Values estimated by a neural network for materials that may not exist (not simulated directly)

At the ML-r²SCAN level, Y3N4 (I-4m2) shows an E_coh of 5.86 eV per atom.

At the ML-r2SCAN+rVV10 level, Zr6Sc6CO7 (Cc) shows an E_coh of 6.79 eV per atom.

According to ML-r2SCAN+rVV10, C8H23NaN2O5 (P-1) has an E_coh of 4.05 eV per atom.

According to ML-r²SCAN, InIrO (R-3) has an E_coh of 4.93 eV per atom.

At the ML-r²SCAN level, Cs5LaAu7 (Pnma) shows an E_coh of 2.81 eV per atom.

At the ML-r²SCAN level, Y17Hf2N16F6 (Imm2) shows an E_coh of 6.46 eV per atom.

At the ML-r²SCAN level, Nd(OH)Se (P2_1/m) shows an E_coh of 5.16 eV per atom.

According to ML-r²SCAN, Na10LiAl11O22 (Cm) has an E_coh of 5.35 eV per atom.

At the ML-r2SCAN+rVV10 level, TiGe2N4 (P-3m1) shows an E_coh of 5.30 eV per atom.

At the ML-r²SCAN level, Sc2Re3Si5 (Ibam) shows an E_coh of 6.04 eV per atom.

At the ML-r2SCAN+rVV10 level, Fe3SbBi (Pnma) shows an E_coh of 3.85 eV per atom.

At the ML-r²SCAN level, RbC3O3Br7 (Pca2_1) shows an E_coh of 3.60 eV per atom.